Machine-learning estimates, not calculations

[surrogate r2SCAN+rVV10] film of Sr₂NI(11-20) on KSnAs(10-10): ideal work of separation = 0.73 J/m2